Calculated results with some random noise added

CaF2 in Fm-3m, interstitial H atom carrying total charge +1, fluorite-type by approximate r2SCAN => migration energy (in all three dimensions) 0.54 eV
Y3Al5O12, -1 state of O-site N with an adjacent O vacancy, garnet by approximate HSE06 (remark: At the highest saddle the closed shell isn't the lowest electronic state) => migration barrier (along [1 -1 -1]) 3.72 eV
TiO2, C_O–V_O complex [0], rutile by approximate r2SCAN (remark: The test that the top is a first-order saddle didn't settle) => kinetic barrier to long-range diffusion (in all three dimensions) 1.36 eV
Ga2O3, Al_Ga-V_Ga pair carrying total charge -3, β-phase by approximate r2SCAN (remark: r2SCAN's barrier changed by -0.31 eV from the smaller supercell to the larger, so it may not be converged in the cell's size) => migration barrier (along [0 1 0]) 2.48 eV
Al2O3, C(O) diffusing via V(O) in charge state 0, θ-phase by approximate r2SCAN (remark: r2SCAN's barrier changed by +0.39 eV from the smaller supercell to the larger, so it may not be converged in the cell's size) => hopping barrier for long-range diffusion (along [0 1 0]) 2.94 eV